Output of a DFT surrogate for possibly hypothetical materials:

According to an ML model of the study of a defect (r²SCAN+rVV10, against HSE06's band edges), the I interstitial in tetragonal MgIn<sub>2</sub>SnAs<sub>4</sub> (I-42m, No. 121) (remark: further charges may be stable) has a defect formation enthalpy at mid-gap E<sub>F</sub> under the growth conditions most favourable to the defect of 3.23 eV.
At the ML-DFT-HSE06 level, tetragonal CsNa<sub>4</sub>Al<sub>5</sub>Ge<sub>5</sub>O<sub>20</sub> (P-4, No. 81) shows an ε<sub>inf</sub> of 2.38.
At the ML model of the study of adsorption in HSE06 (starting from r²SCAN's structures) level, a (001)-oriented tetragonal Cu<sub>2</sub>MgSnS<sub>4</sub> surface (I-42m, No. 121) shows a ΔE_H* (HSE06) of 0.99 eV.
At the ML-r²SCAN+rVV10 with HSE06 band edges level, ZrN(100) deposited on AlP(110) (remark: this method failed a lab check) shows a Φ<sub>Bn</sub> of 0.80 eV.